SrGe4H36C18S5 in Cm, no. 8 | ML-r²SCAN+rVV10 shifted to the HSE06 gap | long-wavelength Δn 0.077